Compound & Space group & Theory & Result \\
\hline
monoclinic CuO$_{4}$S & C2/c, No. 15 & ML-r²SCAN & electron effective mass m* 17.5 m0 \\
Ba6InAgSn & P4/n & ML-r²SCAN & compression modulus 16.8 GPa \\